| crystal | symmetry | system | method | remark | result |
|---|---|---|---|---|---|
| Fm-3m TiN(100) on P-42m AgIn5Se8(001) | - | - | ML-r2SCAN+rVV10 with HSE06 band edges | this method failed a lab check | Schottky barrier height for electrons -0.32 eV |
| Al1 As2 Li1 Rb2(0 1 0) | Ibam | - | ML-r2SCAN+rVV10 | - | VBM depth below vacuum 1.56 eV |
| β-In₀.₂₅Ga₁.₇₅O₃/β-Al₁.₅In₀.₅O₃ heterojunction, (001) orientation, at the in-plane lattice constant of β-Al₀.₅Ga₁.₅O₃ | - | - | an ML model of a dielectric-dependent hybrid + SOC | this method failed a lab check | conduction-band offset (β-Al₁.₅In₀.₅O₃ minus β-In₀.₂₅Ga₁.₇₅O₃) 0.96 eV |
| Pm-3m CoAl(110) on Cmcm InBr(010) | - | - | ML-r2SCAN+rVV10 with HSE06 band edges | this method failed a lab check | Schottky barrier height for electrons 0.72 eV |
| Bi3 K4 O12 Sb1 | R3 | - | ML-r2SCAN+U, with HSE06's ε∞ | - | static ε_r 9.8 |
| β-Al₀.₅In₀.₂₅Ga₁.₂₅O₃/β-AlGaO₃ heterojunction, (001) orientation, at the in-plane lattice constant of β-Al₁.₂₅Ga₀.₇₅O₃ | - | - | an ML model of a dielectric-dependent hybrid + SOC | this method failed a lab check | valence-band offset (β-Al₀.₅In₀.₂₅Ga₁.₂₅O₃ minus β-AlGaO₃) 0.24 eV |
| ordered Mg₀.₅Zn₀.₅S | Pmc2₁ | gallium replacing magnesium, in the growth regime where the defect forms most readily | ML-r2SCAN with HSE06 band edges | further charges may be stable | defect formation energy with E_F halfway between the VBM and CBM -0.27 eV |
| Ba1 La2 O4(1 1 1) | Fd3̄m | from the bulk band edges | ML-HSE06 | - | VBM depth below vacuum 3.11 eV |